Predictions of a model fitted to DFT for materials that may not exist (not first-principles results)

| Crystal | Space group | System | Theory | Energy of occupied surface states above the valence band maximum [eV] |
|---|---|---|---|---|
| tetragonal Pr2Mg2GeO7(101) surface | P-42_1m, no. 113 | - | ML-DFT (r2SCAN) | 0.475 |
| Zr3(AsS4)4(S2)2 | P-1 | (001) surface | ML-DFT (r2SCAN) | 0.196 |
| monoclinic MgAl4O7(11-1) surface | C2/c, no. 15 | - | ML-DFT (r2SCAN) | 1.02 |
| AgBa2Cu3O6 | Fmmm | (111) surface | ML-DFT (r2SCAN) | 0.206 |
| Ca2NdCu2NbO8 | I4/mcm | (116) surface | ML-DFT (r2SCAN) | 0.289 |
| monoclinic GaHfO4(100) surface | P2_1/c, no. 14 | - | ML-DFT (r2SCAN) | 0.168 |
| NaIrCl4 | C2/m | (100) surface | ML-r2SCAN+rVV10 | 0.201 |
| orthorhombic La3BO6(110) surface | Cmc2_1, no. 36 | - | ML-DFT (r2SCAN) | 0.171 |
| monoclinic Bi3GaTe6(10-2) surface | P2_1/m, no. 11 | - | ML-r2SCAN+rVV10 | 0.132 |
| rhombohedral NaNO3(0001) surface | R-3c, no. 167 | - | ML-DFT (r2SCAN) | 0.205 |
| triclinic Sr3LaScSi6N2O15(01-2) surface | P-1, no. 2 | - | ML-DFT (r2SCAN) | 0.75 |
| orthorhombic Rb2NiCl4(101) surface | Pnma, no. 62 | - | ML-r2SCAN+U+rVV10 | 0.56 |
| monoclinic Nd4Bi3PSe3S9(010) surface | P2_1/c, no. 14 | - | ML-DFT (r2SCAN) | 0.193 |
| Zn2TiO4 | I-42m | (001) surface | ML-DFT (r2SCAN) | 0.342 |
| Cs3MgCl5 | I4/mcm | (100) surface | ML-r2SCAN+U+rVV10 | 0.199 |
| Sr2CdB6S12 | R-3 | (10-11) surface | ML-DFT (r2SCAN) | 0.543 |